Estimated by a model fitted to DFT

Q: What does ML-estimated HSE06 give for a cadmium–strontium defect pair (Cd_Zr–Sr_Zr) in ZrHfO4 [Pc] (alloy with ordered site occupancy)?
A: The pair binding energy (> 0 is attractive) for neutral pair from neutral constituents is 0.87 eV.

Q: What does ML-estimated HSE06 give for a silver–germanium defect pair (Ag_Si–Ge_Si) in 4H-SiC [P63mc]?
A: The pair binding energy (> 0 is attractive) for neutral pair from neutral constituents is -0.07 eV.

Task: estimate the estimated HSE06 result for a nitrogen–carbon defect pair (N_O–C_i) in theta-Al2O3 (remark: shallow levels aren't counted).
Answer: (0/-) level relative to the valence band maximum 4.37 eV

Task: estimate the ML-predicted HSE06 result for a tin–cobalt defect pair (Sn_Hf–Co_i) in o-HfO2 [Pca21].
Answer: pair binding energy (> 0 is attractive) for (Sn_Hf-Co_i)^+ formed from Sn_Hf^0 + Co_i^+ 0.2 eV

Q: What does estimated HSE06 give for a hafnium–magnesium defect pair (Hf_Ca–Mg_Ca) in α-CaF2 (remark: shallow levels aren't counted)?
A: The (2+/+) level's depth below the conduction band minimum is 2.13 eV.

Q: What does ML-HSE06 give for a copper–gallium defect pair (Cu_Ga–Ga_i) in monoclinic Ga2O3 (remark: shallow levels aren't counted)?
A: The (2+/+) level relative to the valence band maximum is 1.33 eV.

Task: estimate the ML-estimated HSE06 result for a carbon–beryllium defect pair (C_O–Be_i) in anatase TiO2 [I41/amd] (remark: shallow levels aren't counted).
Answer: (2+/0) level's depth below the conduction band minimum 0.71 eV

Q: What does surrogate HSE06 give for a tungsten–fluorine defect pair (W_Zn–F_i) in sphalerite ZnTe?
A: The pair binding energy (> 0 is attractive) for neutral pair from neutral constituents is 1.3 eV.

Task: estimate the ML-predicted HSE06 result for diffusion of interstitial argon in zinc-blende CdTe (neutral charge state).
Answer: migration barrier 0.86 eV

Q: What does ML-estimated HSE06 give for an aluminum–lithium defect pair (Al_Si–Li_Si) in beta-Si3N4?
A: The pair binding energy (> 0 is attractive) for Fermi energy at the conduction band edge is -1.86 eV.

Q: What does ML-HSE06 give for a phosphorus–zinc defect pair (P_Al–Zn_Al) in 2H-AlN?
A: The pair binding energy (> 0 is attractive) for (P_Al-Zn_Al)^3- formed from P_Al^2- + Zn_Al^- is -0.63 eV.

Q: What does ML-estimated HSE06 give for Mn on Ga's site next to interstitial Co in wurtzite GaN [P63mc]?
A: The pair binding energy (> 0 is attractive) for Fermi energy at the valence band edge is -0.53 eV.

Task: estimate the surrogate HSE06 result for P on Si's site next to interstitial Na in diamond cubic Si [Fd-3m].
Answer: pair binding energy (> 0 is attractive) for (P_Si-Na_i)^0 formed from P_Si^+ + Na_i^+ + 2 e⁻ 0.07 eV

Q: What does ML-predicted HSE06 give for Re on B's site next to interstitial O in h-BN [P63/mmc]?
A: The pair binding energy (> 0 is attractive) for neutral pair from neutral constituents is 3.59 eV.

Q: What does surrogate HSE06 give for In on Ge's site next to interstitial Cl in rutile GeO2 [P42/mnm]?
A: The pair binding energy (> 0 is attractive) for (In_Ge-Cl_i)^+ formed from In_Ge^0 + Cl_i^+ is 0.96 eV.

Task: estimate the ML-estimated HSE06 result for a chlorine–sulfur defect pair (Cl_O–S_O) in monoclinic ZrO2.
Answer: pair binding energy (> 0 is attractive) for (Cl_O-S_O)^7+ formed from Cl_O^+ + S_O^6+ -0.27 eV

Q: What does ML-predicted HSE06 give for a carbon–lithium defect pair (C_O–Li_Si) in sinoite (Si2N2O)?
A: The pair binding energy (> 0 is attractive) for (C_O-Li_Si)^3- formed from C_O^- + Li_Si^2- is -0.4 eV.

Task: estimate the ML-HSE06 result for a vacancy–cobalt defect pair (V_Al–Co_i) in zinc-blende AlAs [F-43m].
Answer: pair binding energy (> 0 is attractive) for (V_Al-Co_i)^- formed from V_Al^2- + Co_i^+ 1.54 eV

Q: What does estimated HSE06 give for an iron–hydrogen defect pair (Fe_In–H_i) in ZnGaInO4 [P2/m] (alloy with ordered site occupancy)?
A: The pair binding energy (> 0 is attractive) for (Fe_In-H_i)^+ formed from Fe_In^0 + H_i^+ is 0.11 eV.

Task: estimate the surrogate HSE06 result for Mn migration by the interstitial mechanism in ZnSe [F-43m] (zinc-blende, charge +2).
Answer: migration barrier 0.62 eV

Q: What does surrogate HSE06 give for N on P's site next to Ta on In's site in zinc-blende InP [F-43m] (remark: shallow levels aren't counted)?
A: The (2+/+) level's depth below the conduction band minimum is 0.58 eV.

Task: estimate the ML-predicted HSE06 result for an arsenic–sodium defect pair (As_Y–Na_i) in cubic Y2O3 (remark: shallow levels aren't counted).
Answer: (3+/+) level relative to the valence band maximum 2.48 eV

Q: What does ML-HSE06 give for a calcium–manganese defect pair (Ca_Sn–Mn_i) in tetragonal rutile SnO2?
A: The pair binding energy (> 0 is attractive) for (Ca_Sn-Mn_i)^3+ formed from Ca_Sn^0 + Mn_i^3+ is 2.79 eV.

Q: What does ML-HSE06 give for an arsenic–chlorine defect pair (As_O–Cl_i) in bixbyite In2O3 (remark: shallow levels aren't counted)?
A: The (4+/2+) level's depth below the conduction band minimum is 1.4 eV.